ML estimates for materials that may not exist

Within ML-DFT-r2SCAN, Ni$_3$Ge (I-4, no. 82) (remark: without LO-TO splitting) is found to have a highest-frequency Γ mode without LO–TO splitting of 295 cm^-1.
BaPtCuIn$_5$ (Imm2, no. 44) was studied in ML-DFT-r2SCAN, where its Drude plasma frequency equals 4.6 eV.
the Ce$_9$Y$_5$Al$_3$C$_4$(100) surface (Cmm2, no. 35) was studied in ML-DFT-r2SCAN, where its specific surface energy equals 0.9 J/m2.
Within ML-r2SCAN+rVV10, CsCeTe$_2$ (R-3m, no. 166) is found to have a hole effective mass of 14 mₑ.
the K$_x$Na$_{1-x}$SbO$_3$ (x = 0.5)/LaAl$_x$Sc$_{1-x}$O$_3$ (x = 0.5) heterojunction on a (001) SrTiO$_3$ substrate was studied in an ML model of a dielectric-dependent hybrid with spin–orbit coupling (remark: this method failed a lab check), where its valence band offset ΔE$_v$ (positive if lower in the second layer) equals -0.7 eV.
melt-quenched amorphous Te$_{0.7}$Se$_{0.16}$Si$_{0.14}$ was studied in ML-DFT-r2SCAN (remark: a learned potential made the glass), where its ε(0) equals 21.
Within ML-DFT-r2SCAN, melt-quenched amorphous silicon magnesium oxynitride (Si$_{0.96}$Mg$_{0.04}$O$_{0.98}$N$_{0.653}$) (remark: a learned potential made the glass) is found to have a predicted bandgap with tail states of 3.6 eV.
BiAsO$_4$ (P2$_1$/m, no. 11) was studied in ML-DFT-r2SCAN (remark: without LO-TO splitting), where its highest-frequency Γ mode without LO–TO splitting equals 853 cm^-1.
The (31-2) surface of Ti4NbC4 (C2/m) was studied in ML-RPBE, where its adsorption energy of atomic oxygen at the GGA-RPBE level equals -2.5 eV.
Within ML-r2SCAN+rVV10, CdIn$_2$Te$_2$Se$_2$ (P1, no. 1) (at 300 K) is found to have a lattice thermal conductivity κ$_{pure}$ of isotopically pure material of 3.2 W m⁻¹ K⁻¹.
Er3Si5 on β-Ga2O3(-201) was studied in ML-r2SCAN with HSE06 band edges (remark: this method failed a lab check; 4f levels left out), where its φ$_{Bn}$ equals -0.3 eV.
Within ML-DFT-r2SCAN, BeAl$_2$Si$_3$O$_{10}$ (Cmcm, no. 63) is found to have a G-modulus of 66 GPa.
Within ML-DFT-r2SCAN, the (021) surface of NaBe4BAs4 (Pmmn) is found to have an IP of 4.2 eV.
Within ML-DD-RSH-CAM, antisite carbon on the tungsten sublattice in C$_{13}$H$_{13}$O$_5$PW (P-1, no. 2) (remark: further charges may be stable) is found to have a transition level ε(0/-) measured from the VBM of 3.4 eV.
cubic CdTe(110) grown on cubic GaP(100) was studied in ML-r2SCAN+rVV10 with HSE06 band edges, where its valence band offset ΔE$_v$ (positive if lower in the substrate) equals 0.0 eV.
Within ML-r2SCAN+rVV10 with HSE06 band edges, Fd-3m HfMo2(100) on Pbcn CaB2O4(001) (remark: this method failed a lab check) is found to have a φ$_{Bn}$ of 2.3 eV.